| crystal | symmetry | case | theory | remark | formation energy with Fermi level at valence band top (charge -1) [eV] |
|---|---|---|---|---|---|
| ZnSn₂O₅ | Cmcm, no. 63 | Dy-for-Zn substitution (Dy_{Zn}), in the growth that favours it most | ML-r²SCAN with HSE06 band edges | further charges may be stable | 4.78 |
| stannite-type CuZn₂InSe₄ | - | Cu antisite on the Zn site (Cu_{Zn}), in the growth that favours it most | ML-r²SCAN with HSE06 band edges | further charges may be stable | 0.88 |
| NaAsSe₂ | Pc, no. 7 | F-for-Se substitution (F_{Se}), in the growth that favours it most | ML-r²SCAN with HSE06 band edges | further charges may be stable | 2.32 |
| Ga4AlAs5 | R3m | Si on Ga's site, in the growth that favours it most | ML-r²SCAN+rVV10 with HSE06 band edges | further charges may be stable | 3.15 |
| AgCuCdSnSe4 | I-4 | Se vacancy, in the growth that favours it most | ML-r²SCAN+rVV10 with HSE06 band edges | further charges may be stable | 2.32 |
| AgPTe | Pnma, no. 62 | P vacancy defect (Vac_{P}), in the growth that favours it most | ML-r²SCAN with HSE06 band edges | further charges may be stable | 1.32 |
| ordered CdTe₀.₂₅Se₀.₇₅ | P4̄3m, no. 215 | interstitial H (Hᵢ), in the growth that favours it most | ML-r²SCAN+rVV10 with HSE06 band edges | further charges may be stable | 3.48 |
| ordered Mg₀.₅Zn₀.₅Se | R3m, no. 160 | interstitial H (Hᵢ), in the growth that favours it most | ML-r²SCAN+rVV10 with HSE06 band edges | further charges may be stable | 3.70 |
| Y₂Te₂S | R3̄m, no. 166 | interstitial H (Hᵢ), in the growth that favours it most | ML-r²SCAN+rVV10 with HSE06 band edges | further charges may be stable | 2.37 |
| Al3(TeO6)(BO3) | P63 | P on O's site, in the growth that favours it most | ML-r²SCAN with HSE06 band edges | further charges may be stable | 10.95 |
| Ca3TeO6 | P21/c | N on O's site, in the growth that favours it most | ML-r²SCAN with HSE06 band edges | further charges may be stable | 6.54 |
| AgGaS₂ (silver gallium sulfide) | Pna2₁, no. 33 | F-for-S substitution (F_{S}), in the growth that favours it most | ML-r²SCAN with HSE06 band edges | further charges may be stable | 3.46 |
| Cs2AgNbS4 | Fddd | Ag on Nb's site, in the growth that favours it most | ML-r²SCAN+rVV10 with HSE06 band edges | further charges may be stable | 3.68 |
| ordered CdSe₀.₂₅S₀.₇₅ | R3m, no. 160 | F-for-Se substitution (F_{Se}), in the growth that favours it most | ML-r²SCAN+rVV10 with HSE06 band edges | further charges may be stable | 2.92 |
| Rb₂Zn₃SiP₄ | C222, no. 21 | Hf-for-Si substitution (Hf_{Si}), in the growth that favours it most | ML-r²SCAN+rVV10 with HSE06 band edges | further charges may be stable | 2.81 |
| Pt₃₁RhS₃₂ | Immm, no. 71 | S antisite on the Pt site (S_{Pt}), in the growth that favours it most | ML-r²SCAN with HSE06 band edges | further charges may be stable | 2.73 |
| InSiS3 | C2/m | C on S's site, in the growth that favours it most | ML-r²SCAN+rVV10 with HSE06 band edges | further charges may be stable | 4.03 |
| Dy₂Se₃ (dysprosium(III) selenide) | Cmc2₁, no. 36 | interstitial H (Hᵢ), in the growth that favours it most | ML-r²SCAN+rVV10 with HSE06 band edges | further charges may be stable | 2.86 |
| YBO₂Se | Cmc2₁, no. 36 | N-for-O substitution (N_{O}), in the growth that favours it most | ML-r²SCAN with HSE06 band edges | further charges may be stable | 2.36 |
| Y₆AgGe₂S₁₄ | P1, no. 1 | Ag vacancy defect (Vac_{Ag}), in the growth that favours it most | ML-r²SCAN with HSE06 band edges | further charges may be stable | 1.36 |
| MgBeSn₂P₄ | I4̄, no. 82 | Fe-for-Sn substitution (Fe_{Sn}), in the growth that favours it most | ML-r²SCAN with HSE06 band edges | further charges may be stable | 3.00 |
| In₂NbPSe₄ | I4̄, no. 82 | In vacancy defect (Vac_{In}), in the growth that favours it most | ML-r²SCAN with HSE06 band edges | further charges may be stable | 2.40 |
| ordered Mg₀.₅Hg₀.₅As₄ | P2₁, no. 4 | As vacancy defect (Vac_{As}), in the growth that favours it most | ML-r²SCAN with HSE06 band edges | further charges may be stable | 1.96 |
| Cu2WO4 | P-1 | H on O's site, in the growth that favours it most | ML-r²SCAN with HSE06 band edges | further charges may be stable | 3.66 |